Estimates, from a fitted model

For each compound: ML-estimated volume per atom [Å³/atom]; ML-estimated enthalpy of formation [eV/atom]; ML-estimated bulk modulus [GPa]
Ba2CuI2O2 (I4/mmm) 25.9 -2.08 35.3
LuCeBi 30.6 -0.79 56
VH₇C₄IClO 13.01 -0.37 12.3
ZnMoP2O7 12.13 -2.24 81
NdLi₀.₃Co₀.₇Ge₂ 18.96 -0.68 92
Y₂SiSO₄ (Pbcm, orthorhombic) 13.92 -3.39 122
Li₂YAgBr₆ 27.1 -1.69 20.9
PrSI 31.6 -2.13 38.2
Cs₂Cu₃GdTe₄ 30.5 -0.91 28.5
Sr₂Cl₆C₄O₄F 18.61 -1.68 20.8
S4Au3 22.0 -0.02 29.0
ErZnTe₂BrO₆ (P2₁/c, monoclinic) 17.07 -1.91 42.1
AlCrF₆ 11.48 -3.42 40.6
Ba₅CeGa 49.0 -0.18 13.5
Sm₂Co₂SiC 17.29 -0.56 120
Cu₄Si₄Ba₄C₄IO₂₈ 13.75 -2.22 53
BrO9P2Pr 14.25 -2.17 54
CsAu₃F₂ 23.5 -1.04 24.4
KLi₂TbO₃ (Pnma, orthorhombic) 13.28 -2.62 76
KScSe₂ 25.8 -1.84 44.4
Cs6Hf9Tl2Hg3S25 27.1 -1.49 37.2
CaAl₂Sn₂ 26.1 -0.35 50
Li2YHfSb3O12 11.60 -2.46 141
ZnAsSe₃ 24.2 -0.36 31.9